{"compound": "crystalline TaZrN2/Al2O3 stack, with 7 O/nm² at the interface", "method": "ML-r2SCAN", "remark": "a learned potential made the glass; this method failed a lab check", "WF_eff [eV]": 4.9}